Machine-learning estimates, not calculations

crystal & method & work of separation [J/m2] \\
\hline
PdCoO2(01-15) on an Y5Ge3(0001) substrate & ML-predicted r2SCAN+rVV10 & 4 \\